Estimated by a model fitted to DFT

Formula & Theory & Work of separation [J/m²] \\
\hline
tetragonal TiAl$_3$(112)/tetragonal Ta$_5$Ge$_3$(101) & surrogate r2SCAN+rVV10 & 3.35 \\